Machine-learning estimates, not calculations

When C2/m Ga2O3(100) on Fddd RuGa2(111) is calculated with ML-predicted r2SCAN+rVV10, the interface separation energy is 0.77 J/m^2.

We ran ML-predicted r2SCAN+rVV10 on the Pm-3n V3Sb(100)/Pm-3m FeNi3(100) interface and found that its interface separation energy is 4.65 J/m^2.